Machine-learning estimates, not calculations

[ML-estimated r2SCAN] SiC (P63mc), +1 state of F_C with a neighbouring V_C, 4H: activation energy for migration = 3.92 eV
[estimated HSE06] Ge-I, Ag replacing a Ge atom paired with Te substituting for Ge: complex binding energy for total charge -1 = 1.61 eV
[ML-estimated HSE06] monoclinic ZrO2, single Cu interstitial adjacent to the P_O substitutional defect (remark: shallow levels aren't counted): transition level above valence band (0/-2) = 4.81 eV
[ML-predicted HSE06] HfO2 (Pca21), diffusing Lu interstitials carrying total charge +3, polar orthorhombic: migration energy = 2.53 eV
[ML-HSE06] anatase TiO2, Fe on Ti's site next to interstitial F: binding energy at E_F = the host's own trapped hole's level = 0.07 eV
[ML-HSE06] beta-Si3N4 (P63/m), B on Si's site next to Ca on Si's site (remark: shallow levels aren't counted): 0/-1 thermodynamic level (from VBM) = 1.16 eV
[estimated HSE06] CuAu-I ordered InGaAs2, missing As atom next to a V_As vacancy, an ordered alloy: binding energy of the neutral pair = 0.23 eV
[estimated HSE06] 2H-MoS2 (P63/mmc), Cu_Mo substitution paired with a W_Mo substitution (remark: shallow levels aren't counted): (0/-1) level measured from the valence band maximum = 0.27 eV